Approximate values from a learned model for known or invented materials (not first-principles results):

Q: What does ML-r2SCAN meta-GGA give for Y2AgAu in P21/m?
A: The heat of formation is -0.6 eV/atom.

Task: estimate the ML-r2SCAN meta-GGA result for Sr8As3Te3 in R3.
Answer: heat of formation -1.6 eV/atom

Q: What does ML-r2SCAN meta-GGA give for Au3Ga4 in C2/m?
A: The heat of formation is -0.2 eV/atom.

Q: What does ML-r2SCAN+rVV10 give for AlPt2Pb2Br2Cl13 in Amm2?
A: The heat of formation is -1.1 eV/atom.

Q: What does ML-r2SCAN+rVV10 give for NbZr2Ga2 in P4/mbm?
A: The heat of formation is -0.5 eV/atom.

Task: estimate the ML-r2SCAN meta-GGA result for Zn10In2Ag5GeAu6 in C2/m.
Answer: heat of formation -0.1 eV/atom

Task: estimate the ML-r2SCAN+D4 result for Tb2PI2 in P-3m1.
Answer: heat of formation -1.8 eV/atom

Q: What does ML-r2SCAN meta-GGA give for Mg2InSbN4 in Cc?
A: The heat of formation is -0.4 eV/atom.

Task: estimate the ML-vdW-DF-cx result for Th4Ir2Br3 in P-3m1.
Answer: heat of formation -1.2 eV/atom

Task: estimate the ML-r2SCAN+rVV10 result for K2HfTe2Cl in P63/mmc.
Answer: heat of formation -1.4 eV/atom

Task: estimate the ML-r2SCAN meta-GGA result for Li2La30Ni10Sn3 in Immm.
Answer: heat of formation -0.3 eV/atom

Task: estimate the ML-r2SCAN meta-GGA result for HgPO3F in P-1.
Answer: heat of formation -1.9 eV/atom